## Cu₄SiP₈ (I4₁/a, #88), germanium-on-phosphorus substitution
ML-r2SCAN with HSE06 band edges results
remark: further charges may be stable
transition level ε(0/-) measured from the VBM: 0.2 eV

## SrZrSe3 (Pnma), Se vacancy
ML-DD-RSH-CAM results
remark: further charges may be stable
transition level ε(0/-) measured from the VBM: 1.5 eV

## BeY₂O₄ (P2₁/c, #14), zirconium-on-beryllium substitution
ML-HSE results
remark: further charges may be stable
transition level ε(0/-) measured from the VBM: 5.4 eV

## olivine-type Ca₂SiS₄, nitrogen-on-sulfur substitution
ML-HSE results
remark: further charges may be stable
transition level ε(0/-) measured from the VBM: 1.1 eV

## TlOH (P2₁, #4), lead-on-thallium substitution
ML-HSE results
remark: further charges may be stable
transition level ε(0/-) measured from the VBM: 2.2 eV

## AgCu2PS4 (Pmn21), Te on S's site
ML-HSE results
remark: further charges may be stable
transition level ε(0/-) measured from the VBM: 2.0 eV

## hexagonal InYO₃ (P6₃cm, #185), magnesium-on-indium substitution
ML-r2SCAN with HSE06 band edges results
remark: further charges may be stable
transition level ε(0/-) measured from the VBM: 1.1 eV

## scheelite VGdO₄, lanthanum-on-gadolinium substitution
ML-r2SCAN with HSE06 band edges results
remark: further charges may be stable
transition level ε(0/-) measured from the VBM: 4.2 eV

## La4Al2O9 (P21/c), interstitial La
ML-HSE results
remark: further charges may be stable
transition level ε(0/-) measured from the VBM: 5.4 eV

## Sr3Al3Ge2SbO14 (P321), N on O's site
ML-HSE results
remark: further charges may be stable
transition level ε(0/-) measured from the VBM: 2.6 eV

## BaSO₄ (I-4c2, #120), indium-on-oxygen substitution
ML-r2SCAN with HSE06 band edges results
remark: further charges may be stable
transition level ε(0/-) measured from the VBM: 4.8 eV

## NbGdBa₄O₈ (P2₁/c, #14), vanadium-on-niobium substitution
ML-r2SCAN with HSE06 band edges results
remark: further charges may be stable
transition level ε(0/-) measured from the VBM: 2.8 eV

## BaSi4O9 (P321), Bi on O's site
ML-HSE results
remark: further charges may be stable
transition level ε(0/-) measured from the VBM: 4.2 eV

## Ca₂Ba₃Ge₂N₆ (C2/c, #15), barium on the calcium site
ML-r2SCAN with HSE06 band edges results
remark: further charges may be stable
transition level ε(0/-) measured from the VBM: 2.6 eV

## Ca3Al2As4 (C2/c), In on Al's site
ML-HSE results
remark: further charges may be stable
transition level ε(0/-) measured from the VBM: 1.7 eV

## BiMgSr₂Sb (P2₁/m, #11), hydrogen interstitial defect
ML-r2SCAN+rVV10 with HSE06 band edges results
remark: further charges may be stable
transition level ε(0/-) measured from the VBM: 0.4 eV

## AlIn₇P₈ (F-43m, #216), zinc-on-indium substitution
ML-r2SCAN+rVV10 with HSE06 band edges results
remark: further charges may be stable
transition level ε(0/-) measured from the VBM: 0.0 eV

## HfZnN₂ (P3m1, #156), hafnium interstitial
ML-r2SCAN with HSE06 band edges results
remark: further charges may be stable
transition level ε(0/-) measured from the VBM: 2.7 eV

## Cs₂AgPSe₄ (I-42m, #121), silver vacancy defect
ML-r2SCAN with HSE06 band edges results
remark: further charges may be stable
transition level ε(0/-) measured from the VBM: 0.4 eV

## ZnLaAsO (P4/nmm, #129), lithium-on-zinc substitution
ML-r2SCAN with HSE06 band edges results
remark: further charges may be stable
transition level ε(0/-) measured from the VBM: 0.0 eV

## Sb₂Te₂O₇ (C2/m, #12), carbon-on-oxygen substitution
ML-DD-RSH-CAM results
remark: further charges may be stable
transition level ε(0/-) measured from the VBM: 2.3 eV

## CdCuAgSiSe₄ (I-4, #82), aluminum-on-silicon substitution
ML-DD-RSH-CAM results
remark: further charges may be stable
transition level ε(0/-) measured from the VBM: 0.4 eV

## MoMgTeO₆ (P2₁2₁2, #18), nitrogen-on-tellurium substitution
ML-DD-RSH-CAM results
remark: further charges may be stable
transition level ε(0/-) measured from the VBM: 2.4 eV

## Mg₃SbP (R3m, #160), carbon-on-phosphorus substitution
ML-HSE results
remark: further charges may be stable
transition level ε(0/-) measured from the VBM: 0.0 eV

## Sb2(SO4)3 (P21/c), interstitial Cu
ML-r2SCAN with HSE06 band edges results
remark: further charges may be stable
transition level ε(0/-) measured from the VBM: 4.0 eV

## CdP₂ (P4₃2₁2, #96), phosphorus vacancy defect
ML-HSE results
remark: further charges may be stable
transition level ε(0/-) measured from the VBM: 1.1 eV

## In₅LiSe₈ (F-43m, #216), lithium vacancy defect
ML-HSE results
remark: further charges may be stable
transition level ε(0/-) measured from the VBM: 0.2 eV

## GaAg₂BS₄ (I-4, #82), silver vacancy defect
ML-DD-RSH-CAM results
remark: further charges may be stable
transition level ε(0/-) measured from the VBM: 0.2 eV

## MgCd4Se5 (P2/c), Cd on Mg's site
ML-r2SCAN with HSE06 band edges results
remark: further charges may be stable
transition level ε(0/-) measured from the VBM: 2.0 eV

## BeTe (P6₃mc, #186), tungsten-on-beryllium substitution
ML-DD-RSH-CAM results
remark: further charges may be stable
transition level ε(0/-) measured from the VBM: 2.3 eV

## AgZnGaTe3 (Cm), Fe on Zn's site
ML-HSE results
remark: further charges may be stable
transition level ε(0/-) measured from the VBM: 0.9 eV

## C10H8 (P21/c), C on H's site
ML-DD-RSH-CAM results
remark: further charges may be stable
transition level ε(0/-) measured from the VBM: 3.6 eV